Task: estimate the ML-r2SCAN+rVV10 shifted to the HSE06 gap result for Cs3RbTe2 (P-4m2).
Answer: estimated E_onset − E_g 0.39 eV

Q: What does ML-r2SCAN+rVV10 give for non-crystalline Si33Ge24Te43 (remark: a learned potential made the glass)?
A: The average coordination number is 3.